Machine-learning estimates, not calculations

Cmc21 barium magnesium fluoride (010)/F-43m cadmium telluride (110) by estimated r²SCAN+rVV10 => W_sep 0.21 J m-2
I4/mcm Hf2Ge(112) on P42/mnm MgF2(101) by estimated r²SCAN+rVV10 (remark: this method failed a lab check: work of separation) => W_sep 1.1 J m-2
I4/mmm titanium trialuminide (112)/Fm-3m mercuric fluoride (110) by estimated r²SCAN+rVV10 (remark: this method failed a lab check: work of separation) => W_sep 3.86 J m-2
P63/mmc vanadium aluminum carbide (0001)/P-3c1 Mg4Ta2O9 (0001) by estimated r²SCAN+rVV10 (remark: this method failed a lab check: work of separation) => W_sep 2.72 J m-2